Estimates for ideal, clean interfaces

Pt3Sn(111) on BaO(001) (rock salt structure) was studied in ML-r2SCAN+rVV10 (remark: this method failed a lab check: a work of adhesion's change between two substrates), where its interface separation energy equals 1.02 J m⁻².

Hf(0001) on top of HfSiO4(100) (zircon structure) was studied in ML-r2SCAN+rVV10 (remark: this method failed a lab check: a work of adhesion's change between two substrates), where its interface separation energy equals 1.72 J m⁻².

Within ML-r2SCAN+rVV10, rhombohedral RbTbSe2(10-14) with an orthorhombic Cu2SnTe3(010) overlayer (remark: this method failed a lab check: work of separation) is found to have a work of separation per unit area of 0.41 J m⁻².

γ-Sr2GeSe4(100) with a cubic ZrMo2(110) overlayer was studied in ML-r2SCAN+rVV10 (remark: this method failed a lab check: work of separation), where its work of separation per unit area equals 2.3 J m⁻².

Within ML-r2SCAN+rVV10, WC-type MoP(0001) with an orthorhombic Pd2B(101) overlayer is found to have a work of separation per unit area of 4.4 J m⁻².

P63/mmc Mg(0001) on I4/mcm CuAl2(211) was studied in ML-r2SCAN+rVV10, where its work of separation per unit area equals 1.74 J m⁻².

Within ML-r2SCAN+rVV10, Ca(111) on top of Mo2B(101) (CuAl2 structure) (remark: this method has passed no lab check, and failed one on pairs that react) is found to have an interface separation energy of 2.48 J m⁻².

Within ML-r2SCAN+rVV10, rhombohedral MgAl2Se4(0001) with a tetragonal BaS3(101) overlayer is found to have a work of separation per unit area of 0.26 J m⁻².